Estimates, from a fitted model

For each compound: ML-estimated bandgap [eV]; ML-estimated ΔH_f [eV/atom]
Sr0.05Eu0.95ZrS3: 1.16, -2.11
Na0.5K0.5AsSe2: 1.89, -0.63
zinc tungsten oxide Zn2WO5 (P2_1/c): 3.61, -1.98
Cs3.2Rb0.8SiSe4: 2.86, -1.29
indium tantalum nickel oxide In0.89TaNi0.11O4: 4.50, -2.63
P4/nmm CuSnSF: 1.84, -1.09
KCeSb2O6: 2.51, -2.29
Pb0.4Ba0.3Sr0.3MoO4: 3.56, -2.31
barium neodymium tin oxide Ba0.99Nd0.01SnO3 (Pnma): 3.39, -2.59
Na2Ba3Mn2As6O21: 3.29, -2.10
barium sodium niobium oxide Ba2NaNb3O10: 3.37, -3.03
Sr2Sc0.25Bi0.75GaSe5: 1.90, -1.42
NiV2SbO8: 1.71, -2.00
lithium iron chloride LiFeCl4: 2.49, -1.40
K2Mg(GeSe3)2: 2.16, -0.91
Fd-3m Ag0.3Li0.7SbO3: 2.99, -1.72